Learned estimates of DFT results for known or invented materials (not simulated directly):

When Zn4Fe4Ag3Pt21 [Cmme] is calculated with ML-r2SCAN, the shear modulus G is 71 GPa. When Sc2Ru2Zn3 [C2/m] is calculated with ML-r2SCAN, the shear modulus G is 42.5 GPa.